According to ML-r2SCAN meta-GGA, HfSc2B6 (space group P6/mmm) has an RMS Fermi velocity of 6.96 ×10⁵ m/s.
At the ML-r2SCAN meta-GGA level, Ba2Pt6ZnSi (space group C2/m) shows an RMS Fermi velocity of 5.15 ×10⁵ m/s.
At the ML-r2SCAN meta-GGA level, GeAu6 (space group R-3m) shows an RMS Fermi velocity of 9.5 ×10⁵ m/s.
At the ML-r2SCAN meta-GGA level, SrCa7Sc7Ga18RuRh9 (space group C2/m) shows an RMS Fermi velocity of 3.30 ×10⁵ m/s.
At the ML-r2SCAN meta-GGA level, Co5Zn2Ni (space group P4/mbm) shows an RMS Fermi velocity of 4.65 ×10⁵ m/s.
At the ML-r2SCAN meta-GGA level, VOs2Rh (space group P4/mmm) shows an RMS Fermi velocity of 5.34 ×10⁵ m/s.
At the ML-r2SCAN meta-GGA level, V6PtZn (space group Pm-3) shows an RMS Fermi velocity of 1.73 ×10⁵ m/s.
According to ML-r2SCAN meta-GGA, LaO11 (space group I4_1/amd) has an RMS Fermi velocity of 1.33 ×10⁵ m/s.
At the ML-r2SCAN meta-GGA level, SrMg3Ge2 (space group C2/m) shows an RMS Fermi velocity of 4.34 ×10⁵ m/s.
At the ML-r2SCAN meta-GGA level, Ca2TiZn4Si3 (space group P-4m2) shows an RMS Fermi velocity of 4.07 ×10⁵ m/s.
At the ML-r2SCAN meta-GGA level, Fe2IrZn6 (space group Fmmm) shows an RMS Fermi velocity of 5.46 ×10⁵ m/s.
At the ML-r2SCAN meta-GGA level, MnCuAu2 (space group Pmmn) shows an RMS Fermi velocity of 8.7 ×10⁵ m/s.
According to ML-r2SCAN meta-GGA, UO (uranium monoxide) (space group R-3m) has an RMS Fermi velocity of 2.95 ×10⁵ m/s.
At the ML-r2SCAN meta-GGA level, ordered Hf0.5Zr0.5Ta2.5Nb2.5O6 (space group C222) shows an RMS Fermi velocity of 4.27 ×10⁵ m/s.
At the ML-r2SCAN meta-GGA level, Zn7Co6Ge10Pt (space group Pm) shows an RMS Fermi velocity of 4.51 ×10⁵ m/s.
According to ML-r2SCAN meta-GGA, PuIrAl4 (space group Cmmm) has an RMS Fermi velocity of 2.47 ×10⁵ m/s.
At the ML-r2SCAN+rVV10 level, Ba5Ag2C2 (space group C2/m) shows an RMS Fermi velocity of 2.47 ×10⁵ m/s.
At the ML-r2SCAN meta-GGA level, Sr2Pd6S5 (space group I4/mmm) shows an RMS Fermi velocity of 2.98 ×10⁵ m/s.
At the ML-r2SCAN meta-GGA level, Ca2Rh3AlSi4 (space group P-4m2) shows an RMS Fermi velocity of 5.31 ×10⁵ m/s.
According to ML-r2SCAN meta-GGA, KEu4F10 (space group I4/mmm) has an RMS Fermi velocity of 0.480 ×10⁵ m/s.
According to ML-r2SCAN meta-GGA, Ba3RhAl2 (space group P-3m1) has an RMS Fermi velocity of 3.23 ×10⁵ m/s.
According to ML-r2SCAN meta-GGA, LaGa2 (space group P4/mmm) has an RMS Fermi velocity of 5.30 ×10⁵ m/s.
According to ML-r2SCAN meta-GGA, Mg2AgZn (space group Cmcm) has an RMS Fermi velocity of 10.5 ×10⁵ m/s.
According to ML-r2SCAN meta-GGA, Ti2Mo2Pd (space group I4/mmm) has an RMS Fermi velocity of 4.17 ×10⁵ m/s.
According to ML-r2SCAN meta-GGA, K8Ge5N (space group I-4) has an RMS Fermi velocity of 1.65 ×10⁵ m/s.
At the ML-r2SCAN meta-GGA level, CaHfRh4Si4 (space group P4/mmm) shows an RMS Fermi velocity of 5.38 ×10⁵ m/s.
At the ML-r2SCAN meta-GGA level, V6AlGe (space group Pm-3) shows an RMS Fermi velocity of 1.96 ×10⁵ m/s.
According to ML-r2SCAN meta-GGA, Sr2LuIn3 (space group Cmmm) has an RMS Fermi velocity of 6.49 ×10⁵ m/s.
According to ML-r2SCAN meta-GGA, Co2Be9B (space group P-6m2) has an RMS Fermi velocity of 4.10 ×10⁵ m/s.
At the ML-r2SCAN meta-GGA level, ZnPd2Bi (space group Fm-3m) shows an RMS Fermi velocity of 8.6 ×10⁵ m/s.
At the ML-r2SCAN meta-GGA level, Ti3Zn2 (space group Fdd2) shows an RMS Fermi velocity of 1.87 ×10⁵ m/s.
According to ML-r2SCAN meta-GGA, Ca2Pt4AlMn3 (space group P-4m2) has an RMS Fermi velocity of 3.77 ×10⁵ m/s.